orthorhombic Gd3RuO7 [Cmcm, No. 63], (101) face, from the bulk band edges; ML-r2SCAN meta-GGA; ionization energy 6.0 eV
AlTi3O4 [Pm-3m], (100) surface; ML-r2SCAN meta-GGA; surface energy 0.9 J/m2
NaBS2 [I-42d]; ML-r2SCAN meta-GGA; static permittivity 9
RhGe2 [C2/m], (101) surface; ML-r2SCAN meta-GGA; surface energy 1.0 J/m2
rhombohedral Ba3Gd4O9 [R32, No. 155]; ML-HSE06, on the structure from r²SCAN; electronic permittivity in HSE06 3.8
SrZr2Zn3Ga17 [P63/mmc]; ML-r2SCAN meta-GGA; shear modulus 28 GPa
hexagonal Sc3N [P6322, No. 182], (20-21) face; ML-r2SCAN meta-GGA; work function 3.1 eV
Rh(001) in contact with PbO(001); ML-r²SCAN+rVV10 with HSE06 band edges; electron barrier 0.8 eV
a-Ta70Y18Pb12; ML-r²SCAN with HSE06's shift (remark: a learned potential made the glass; this method failed a lab check); predicted Tauc gap 2.5 eV
monoclinic RbCuCl3 [C2/c, No. 15]; ML-r²SCAN+U+rVV10; energy of formation -1.4 eV/atom
Ni(001) in contact with ZnTiO3(0001); ML-r²SCAN+rVV10 with HSE06 band edges; electron barrier 1.8 eV
orthorhombic Mn3Mo2O12 [Pmn21, No. 31]; ML-r2SCAN meta-GGA; bulk modulus 89 GPa
V3Ge/GaN(000-1) Schottky junction; ML-r2SCAN meta-GGA; interface energy 1.0 J/m²
amorphous Si89Zr11 oxynitride with 67% N; ML-r2SCAN meta-GGA (remark: a learned potential made the glass); static dielectric constant 9
rock-salt KF(100)/tetragonal Hg2GeSe4(001); ML-r²SCAN+rVV10 with HSE06 band edges; valence offset (film less substrate) -3.2 eV
1L-α-In2Se3 (tetrahedral In down)/Ir(110) interface; ML-r²SCAN+rVV10; unrelaxed work of separation 2.7 J/m²
cubic Ba2AlAtO6 [Fm-3m, No. 225], barium vacancy hopping, ion charge: 2, path: the easiest; ML-r²SCAN on a learned potential's paths; migration barrier 4.1 eV
melt-quenched amorphous Zr0.59Al0.33Ta0.08O1.582N0.195; ML-r²SCAN+rVV10 (remark: a learned potential made the glass); formation energy -3.2 eV/atom
tetragonal Rb2PdI2Br4 [I4/mmm, No. 139]; ML-r²SCAN+rVV10; hole mass 0.7 m_e
orthorhombic Ac2NpO6 [Pnnm, No. 58]; ML-HSE06 hybrid DFT; static permittivity 15
tetragonal SmSF(001)/tetragonal Ga2AsP(001) [zincblende (100)]; ML-r²SCAN+rVV10 with HSE06 band edges (remark: 4f levels left out); valence offset (film less substrate) -2.1 eV
a-Nd0.7Hf0.3O1.41N0.16/4H-SiC insulator-semiconductor interface; ML-r²SCAN with hybrid band edges (remark: a learned potential made the glass; this method failed a lab check; 4f levels left out); electron barrier 0.2 eV
AgHg2AlS4 [I-42m], Mg on Al's site; ML-HSE06 hybrid DFT (remark: further charges may be stable); transition level above valence band (0/-1) 0.2 eV
cubic V2WNb [F-43m, No. 216], (110) face; ML-r2SCAN meta-GGA; surface energy 2.6 J/m2